# Output of a DFT surrogate for real and hypothetical materials (not first-principles results)

## Na<sub>3</sub>B<sub>5</sub>O<sub>8</sub>S (P2<sub>1</sub>/c, no. 14)
ML-HSE06 results
estimated energy band gap: 5.51 eV